Surrogate-model predictions

According to ML-r2SCAN+rVV10, monoclinic arsenic telluride (001)/orthorhombic AlGaN₂(100) [wurtzite (11-20)] has an ideal work of separation of 0.71 J/m2.